# Surrogate-model predictions for possibly hypothetical materials (not simulated directly)

I41/a CaWO4(001) on P-6m2 GaSe(0001) by ML-r2SCAN+rVV10 with HSE06 band edges => valence band offset E_v(film) − E_v(substrate) -3.1 eV
P4mm BaTiO3(100) on R-3m Al4C3(0001) by ML-r2SCAN+rVV10 with HSE06 band edges => valence band offset E_v(film) − E_v(substrate) -2.5 eV
orthorhombic Ca₂Si(100)/cubic AlSb(110) heterojunction by ML-r2SCAN+rVV10 with HSE06 band edges => valence band offset E_v(film) − E_v(substrate) 0.4 eV
tetragonal ZnAl₂Se₄(100)/monoclinic LiTa₃O₈(110) heterojunction by ML-r2SCAN+rVV10 with HSE06 band edges => valence band offset E_v(film) − E_v(substrate) 2.6 eV
tetragonal SmSF(001)/tetragonal SnO₂(110) heterojunction by ML-r2SCAN+rVV10 with HSE06 band edges (remark: 4f levels left out) => valence band offset E_v(film) − E_v(substrate) 1.6 eV
Fd-3m ZnAl2O4(100) on I-42d CuInS2(110) by ML-r2SCAN+rVV10 with HSE06 band edges => valence band offset E_v(film) − E_v(substrate) -2.9 eV
rhombohedral Ba₃As₂O₈(0001)/orthorhombic SnWO₄(010) heterojunction by ML-r2SCAN+rVV10 with HSE06 band edges => valence band offset E_v(film) − E_v(substrate) -1.5 eV
orthorhombic MgTe₂O₅(110)/orthorhombic Sr₂SnS₄(100) heterojunction, coincidence cell 2 by ML-r2SCAN+rVV10 with HSE06 band edges => valence band offset E_v(film) − E_v(substrate) 0.3 eV
rhombohedral AlF₃(0001)/trigonal SiO₂(10-10) heterojunction by ML-r2SCAN+rVV10 with HSE06 band edges => valence band offset E_v(film) − E_v(substrate) -2.4 eV
cubic PbF₂(111)/cubic GaAs(110) heterojunction by ML-r2SCAN+rVV10 with HSE06 band edges => valence band offset E_v(film) − E_v(substrate) -3.3 eV
orthorhombic CuSbS₂(001)/cubic Ge(110) heterojunction, coincidence cell 3 by ML-r2SCAN+rVV10 with HSE06 band edges => valence band offset E_v(film) − E_v(substrate) -1.0 eV
rhombohedral Th₃N₄(01-15)/cubic SrTiO₃(110) heterojunction by ML-r2SCAN+rVV10 with HSE06 band edges => valence band offset E_v(film) − E_v(substrate) 2.6 eV
tetragonal TlInSe₂(100)/cubic Y₂O₃(110) heterojunction, coincidence cell 2 by ML-r2SCAN+rVV10 with HSE06 band edges => valence band offset E_v(film) − E_v(substrate) 1.5 eV
orthorhombic YBO₃(100)/hexagonal ZnS(10-10) [4H polytype] heterojunction by ML-r2SCAN+rVV10 with HSE06 band edges => valence band offset E_v(film) − E_v(substrate) -1.8 eV
tetragonal AlGaAs₂(112) [zincblende (110)]/cubic InP(100) heterojunction by ML-r2SCAN+rVV10 with HSE06 band edges => valence band offset E_v(film) − E_v(substrate) 0.1 eV
P4bm Ba2TiSi2O8(100) on Cmm2 V2MoO8(010) by ML-r2SCAN+rVV10 with HSE06 band edges => valence band offset E_v(film) − E_v(substrate) -1.1 eV
trigonal BaMg₂Bi₂(0001)/cubic Dy₂O₃(110) heterojunction by ML-r2SCAN+rVV10 with HSE06 band edges (remark: 4f levels left out) => valence band offset E_v(film) − E_v(substrate) 4.1 eV
cubic TbN(100)/orthorhombic Bi₂TeO₆(010) heterojunction, coincidence cell 2 by ML-r2SCAN+rVV10 with HSE06 band edges (remark: 4f levels left out) => valence band offset E_v(film) − E_v(substrate) 2.0 eV
rhombohedral RbLuSe₂(11-20)/hexagonal MoS₂(0001) heterojunction by ML-r2SCAN+rVV10 with HSE06 band edges => valence band offset E_v(film) − E_v(substrate) 0.5 eV
orthorhombic Ca₂GeO₄(010)/hexagonal ZnO(11-20) heterojunction by ML-r2SCAN+rVV10 with HSE06 band edges => valence band offset E_v(film) − E_v(substrate) -0.6 eV
cubic NaCl(100)/tetragonal ZnSnP₂(110) heterojunction by ML-r2SCAN+rVV10 with HSE06 band edges => valence band offset E_v(film) − E_v(substrate) -3.0 eV
rhombohedral Cs₂O(0001)/orthorhombic YScO₃(001) heterojunction, coincidence cell 4 by ML-r2SCAN+rVV10 with HSE06 band edges => valence band offset E_v(film) − E_v(substrate) 3.8 eV
cubic Mg₂Si(111)/rhombohedral NaLuS₂(10-14) heterojunction by ML-r2SCAN+rVV10 with HSE06 band edges => valence band offset E_v(film) − E_v(substrate) 2.4 eV
orthorhombic YF₃(010)/orthorhombic Al₄CO₄(110) heterojunction by ML-r2SCAN+rVV10 with HSE06 band edges => valence band offset E_v(film) − E_v(substrate) -4.1 eV